# Neural-network predictions for real and hypothetical materials

formula	symmetry	functional	second-order elastic constant C$_{12}$ [GPa]
Gd$_2$Pt$_2$Cd	P4/mbm, No. 127	ML-DFT (r2SCAN)	83
PdSn$_4$	Cmcm, No. 63	ML-DFT (r2SCAN)	47